Compound & Space group & Functional & ΔE$_f$ [eV/atom] \\
\hline
Ni$_2$Rh$_9$In & P4/mmm, No. 123 & ML-r2SCAN & -0.02 \\
CVS3 & P21/c & ML-r2SCAN+rVV10 & -0.48 \\
LiHgAsS4 & I-4 & ML-r2SCAN+rVV10 & -0.43 \\
NaTlNiTeO6 & Pc & ML-HSE06 & -1.12 \\
Ta$_4$AlB & P4/mcc, No. 124 & ML-r2SCAN & -0.41 \\
Sr3Ni4Sn2O8 & P2/m & ML-r2SCAN & -1.77 \\
Y5Zr6NbC12 & P4/mmm & ML-PBEsol & -0.56 \\
La$_2$Au$_3$Al & Fmmm, No. 69 & ML-r2SCAN & -0.83 \\